Al2 Cu1 P5 Sn2 (P2_12_12) / ML-r2SCAN and r2SCAN+rVV10 / static εr: 12.6
amorphous SiO2/HfO2 with a mixed-oxide dipole layer (50% Ga, 50% Th) / ML-r2SCAN (remark: a learned potential made the glass; this method failed a lab check; the HfO2 is largely crystalline) / change in threshold voltage: -0.144 V
O5 Pb3 Zr1 (P4/nmm), at T = 300 K / ML-r2SCAN+rVV10 / isotopically pure lattice thermal conductivity: 2.44 W/m·K
(10-10) As4 Mg1 V3 surface (P-3m1) / ML-RPBE / sulfur adsorption energy calculated with the RPBE functional: -1.19 eV
RbBaTlPbF10 (Pbcm) / ML-HSE06 / ε∞: 2.37
Pd2As on ZnO(0001) / ML-r2SCAN with HSE06 band edges (remark: this method failed a lab check) / electron barrier height: 0.02 eV
Cu(111)/bixbyite-structured Y2O3(110) stack / ML-r2SCAN+rVV10 with HSE06 band edges / electron barrier height: 2.49 eV
SiO2 (silica) (C2/c), B on the Si site / ML-HSE06 (remark: further charges may be stable) / (0/−) CTL above the VBM: 1.79 eV